| crystal | space group | case | method | remark | result |
|---|---|---|---|---|---|
| BaTaTi$_{4}$SnO$_{12}$ | P4$_{2}$mc, No. 105 | - | ML-r²SCAN+U | - | bulk modulus B 156 GPa |
| NiSi$_{2}$/N-terminated diamond(110) contact | - | - | ML-r²SCAN | - | interfacial energy 4.80 J m⁻² |
| β-Al$_{0.5}$In$_{0.5}$GaO$_{3}$/β-Ga$_{2}$O$_{3}$ heterojunction, strained to β-AlIn$_{0.5}$Ga$_{0.5}$O$_{3}$ (010) | - | - | an ML model of a dielectric-dependent hybrid+SOC | this method failed a lab check | band offset CBM(β-Ga$_{2}$O$_{3}$) − CBM(β-Al$_{0.5}$In$_{0.5}$GaO$_{3}$) 0.05 eV |
| amorphous Si$_{0.57}$Mg$_{0.26}$Ge$_{0.17}$O$_{1.74}$ | - | - | ML-r²SCAN+rVV10 | a learned potential made the glass | density 2.83 g/cm^3 |
| Sr$_{2}$H$_{2}$O | Ibam, No. 72 | (110) surface | ML-r²SCAN | - | surface energy 0.50 J m⁻² |
| As2SSeI2 | Pm | - | ML-r²SCAN+rVV10 | - | hole effective mass m$_{p}$* 1.03 mₑ |
| La$_{21}$Sn$_{11}$P$_{3}$Rh | P6$_{3}$/mcm, No. 193 | - | ML-r²SCAN | - | shear modulus 29.4 GPa |
| Ca$_{3}$Ti$_{6}$NiSb$_{3}$ | P-62m, No. 189 | - | ML-r²SCAN | - | free-carrier plasma frequency 1.71 eV |
| Cd2GeP4 | Pnma | (100) surface | ML-r²SCAN | - | surface energy 0.55 J m⁻² |
| HoGaSb2 | P4/nmm | Ga and Sb on each other's sites, charge: 0 | ML-r²SCAN | - | formation energy of a pair of neighbouring anti-site defects 1.48 eV |
| amorphous Si$_{0.58}$Ca$_{0.34}$B$_{0.08}$O$_{1.62}$ | - | - | ML-r²SCAN+rVV10 | a learned potential made the glass | E-modulus 65 GPa |
| Ti2RuZn | P4/mmm | - | ML-r²SCAN | - | predicted band gap 0.00 eV |
| ZnSe/Al$_{0.1875}$Ga$_{0.8125}$As$_{0.625}$Sb$_{0.375}$ heterojunction, strained to InP (001) | - | - | ML-HSE06+SOC | this method failed a lab check | band offset VBM(ZnSe) − VBM(Al$_{0.1875}$Ga$_{0.8125}$As$_{0.625}$Sb$_{0.375}$) -1.06 eV |
| Mg$_{2}$GeSiP$_{4}$ | I-4, No. 82 | - | ML-r²SCAN | - | isotopically pure average lattice thermal conductivity at room temperature (r2SCAN, BTE) 23.6 W m-1 K-1 |
| Ba$_{6}$CuSn$_{3}$O$_{13}$ | C2/m, No. 12 | (101) surface | ML-r²SCAN+U | - | ionization energy 3.72 eV |
| Ag$_{2}$CdSiTeSe$_{3}$ | Cm, No. 8 | zinc atom occupying a cadmium lattice site | ML-DD-RSH-CAM | further charges may be stable | (0/-) CTL above the VBM 1.55 eV |